Estimates, from a fitted model

# ML-estimated band gap [eV]; ML-estimated mean atomic volume [Å³/atom]; ML-estimated Debye temperature [K]; ML-estimated modulus of compression [gigapascals]
Li4Na3B7O14: 6.3 9.8 535 52
HfRb2Br2Cl4: 4.4 31 151 15
Cd0.99Ni0.01S: 2.5 25 214 61
GaSb0.984N0.016: 0.58 28 269 57
Ta2Cs3AsSe11: 1.5 31 138 16
trigonal Mn3.76Ca0.24Ta2O9 (P-3c1): 3.4 11.7 431 150
InP0.72As0.28: 1.1 26 283 65
Rb2Ag0.95Cs0.05LaCl6: 4.9 32 162 23